Rough figures, taken from calculations and perturbed at random.

Evaluating the pairing energy (neutral defects, energy released on pairing) for the germanium–niobium complex (Ge_Zr–Nb_Zr) in monoclinic ZrO2 (P2_1/c, no. 14) with approximate HSE06 gives 0.2 eV.
Within the approximate HSE06 approximation, the pairing energy (neutral defects, energy released on pairing) for the aluminum–zinc complex (Al_Ga–Zn_Ga) in β-Ga2O3 (C2/m, no. 12) takes the value about -0.4 eV.
For the yttrium–yttrium complex (Y_Zr–Y_Zr) in ZrHfO4 (Pc, no. 7, ordered alloy phase), the approximate HSE06 pairing energy (neutral defects, energy released on pairing) is 0.97 eV.
In approximate HSE06, the pairing energy (neutral defects, energy released on pairing) associated with the arsenic–cadmium complex (As_N–Cd_Ga) in hexagonal GaN (remark: As_N–Cd_Ga can rearrange into a lower defect) is 0.71 eV.
With exchange and correlation described by approximate HSE06, the pairing energy (neutral defects, energy released on pairing) for the calcium–magnesium complex (Ca_Zr–Mg_Zr) in monoclinic ZrO2 (remark: the host may rearrange around Ca_Zr–Mg_Zr(0); the host may rearrange around Ca_Zr(0)) is about 1.0 eV.
For a system consisting of the tantalum–yttrium complex (Ta_Zr–Y_Zr) in m-ZrO2, the approximate HSE06 pairing energy (neutral defects, energy released on pairing) is about 4.12 eV.
The value we adopt for the approximate HSE06 pairing energy (neutral defects, energy released on pairing) of the gold–phosphorus complex (Au_Si–P_Si) in diamond cubic Si (Fd-3m, no. 227) is about 1.1 eV.
For a system consisting of the hafnium–silicon complex (Hf_Y–Si_Y) in C-type Y2O3, the approximate HSE06 pairing energy (neutral defects, energy released on pairing) is 1.3 eV.
We report the approximate HSE06 pairing energy (neutral defects, energy released on pairing) for the chlorine–sodium complex (Cl_Te–Na_Cd) in sphalerite-type CdTe as about 2.8 eV.
Next is the phosphorus–nitrogen complex (P_Si–N_i) in 4H-SiC (remark: N_i can rearrange into a lower defect), where approximate HSE06 puts the pairing energy (neutral defects, energy released on pairing) at about 2.15 eV.
Q: What is the approximate HSE06 pairing energy (neutral defects, energy released on pairing) for Ga on Al's site next to Zr on Al's site in wurtzite AlN (P63mc)? A: -0.34 eV.
For the pairing energy (neutral defects, energy released on pairing) for the fluorine–hydrogen complex (F_i–H_i) in hexagonal GaN (remark: F_i–H_i can rearrange into a lower defect; F_i can rearrange into a lower defect), the approximate HSE06 value is 3.6 eV.
Within the approximate HSE06 approximation, the pairing energy (neutral defects, energy released on pairing) for the arsenic–boron complex (As_N–B_Ga) in wurtzite GaN (P6_3mc, no. 186) takes the value 0.98 eV.
For Ge on Al's site next to Sc on Al's site in wurtzite AlN (P63mc), we find the approximate HSE06 pairing energy (neutral defects, energy released on pairing) to be about 0.17 eV.
With approximate HSE06, the pairing energy (neutral defects, energy released on pairing) for the aluminum–vacancy complex (Al_Mg–V_O) in periclase (MgO) is -0.7 eV.
In this work, the pairing energy (neutral defects, energy released on pairing) for the aluminum–aluminum complex (Al_Hf–Al_Hf) in ZrHfO4 (Pc, no. 7, ordered alloy phase) (remark: the host may rearrange around Al_Hf–Al_Hf(0)) at the approximate HSE06 level is 0.64 eV.
Turning to B on Si's site next to vanadium (V, which isn't a vacancy) on Si's site in 4H-SiC (P63mc), the approximate HSE06 pairing energy (neutral defects, energy released on pairing) amounts to about 1.01 eV.
Property: pairing energy (neutral defects, energy released on pairing); system: the arsenic–boron complex (As_Si–B_Si) in Si-I; approximate HSE06 value: 1.62 eV.
